Surrogate-model predictions

Within ML-DFT-HSE06, the Ba_Al–Hᵢ pair in α-alumina [R3̄c, no. 167] is found to have a binding energy (positive if they attract) (Ba_Al(-1) + H_i(+1) → Ba_Al–H_i(0)) of 1.17 eV.

Within ML-estimated DFT-HSE06, Cl on C's site next to interstitial N in 4H-SiC [P63mc] is found to have a binding energy (positive if they attract) (between neutral defects) of 2.24 eV.

Within surrogate DFT-HSE06, the Hf_In–P_In pair in zinc blende indium phosphide [F4̄3m, no. 216] is found to have a binding energy (positive if they attract) (Hf_In(+1) + P_In(0) → Hf_In–P_In(+1)) of 0.27 eV.

Within surrogate DFT-r2SCAN, migration of the Si interstitial in wurtzite gallium nitride (neutral) is found to have a migration barrier of 1.23 eV.

The N_O–V_Zr pair in monoclinic zirconia [P2₁/c, no. 14] was studied in ML-DFT-HSE06, where its binding energy (positive if they attract) (between neutral defects) equals 4.47 eV.

Within surrogate DFT-HSE06, the B_Hf–Se_O pair in ferroelectric orthorhombic hafnium oxide is found to have a binding energy (positive if they attract) (B_Hf(+1) + Se_O(+4) → B_Hf–Se_O(+5)) of 4.95 eV.

The C_Zn–Ti_Zn pair in B4 zinc oxide was studied in ML-predicted DFT-HSE06, where its binding energy (positive if they attract) (C_Zn(0) + Ti_Zn(+2) → C_Zn–Ti_Zn(+2)) equals 0.74 eV.

The Ga_Al–Sb_Al pair in wurtzite aluminum nitride was studied in surrogate DFT-HSE06, where its binding energy (positive if they attract) (Fermi level at the conduction band's bottom) equals 0.11 eV.

Within ML-DFT-HSE06, B on In's site next to interstitial vanadium (V, which isn't a vacancy) in bixbyite In2O3 [Ia-3] is found to have a binding energy (positive if they attract) (B_In(0) + vanadium_i(+3) → B_In–vanadium_i(+3)) of 1.4 eV.

K on Si's site next to O on Si's site in alpha-quartz SiO2 [P3221] was studied in estimated DFT-HSE06, where its binding energy (positive if they attract) (K_Si(-1) + O_Si(0) → K_Si–O_Si(-1)) equals 3.42 eV.

Diffusion of Si-site Sc via Si vacancies in diamond-cubic silicon (-1 charge state) was studied in surrogate DFT-r2SCAN, where its migration barrier equals 2.04 eV.

Within ML-DFT-HSE06, the Mg_Ga–Nᵢ pair in zinc blende gallium arsenide [F4̄3m, no. 216] is found to have a binding energy (positive if they attract) (Mg_Ga(-1) + N_i(-1) → Mg_Ga–N_i(-2)) of -0.06 eV.